compound  method  remark  formation energy [eV/atom]
non-crystalline Te$_{87}$Si$_9$Ga$_4$  ML-r²SCAN+D3  a learned potential made the glass  0.06